However they are worded, all statements below give machine-learned estimates of the named method's results, not calculations or measurements. Some random noise has been added.

The ML-predicted HSE06 association energy (energy released on pairing, with all species neutral) for interstitial Cu adjacent to an interstitial Nb atom in silicon is about 0.8 eV.
As for a complex of substitutional Zn on the Si site and the F-on-O substitution at nearest-neighbour separation in Si2N2O, the defect-pair binding energy (all species neutral, positive for attraction) with ML-predicted HSE06 comes out at about 6.3 eV.
Our ML-predicted HSE06 estimate of the pair binding strength (energy by which the neutral pair lies below its separate neutral constituents) for a pair of adjacent defects in zinc-blende GaSb comprising the Al-on-Ga substitution and Hf at an interstitial site is 0.57 eV.
The predicted neutral-pair binding energy for an extra Pt atom between lattice sites with substitutional W on the Ge site as its nearest neighbour in rutile GeO2, using ML-predicted HSE06, is 2.58 eV.
With exchange and correlation described by ML-predicted r2SCAN, the interfacial segregation energy (energy at the preferred interface site, taking the semiconductor interior as zero) for the Nb_i defect at the interface between V3Si and Ge(001) (remark: an idealized interface) is -3.2 eV.
Applied to Al substituting for Si at the YGe (CrB type)/Si(001) interface (remark: an idealized interface), ML-predicted r2SCAN gives the segregation energy (dopant energy at the best interface site minus that inside the semiconductor) as -1.0 eV.
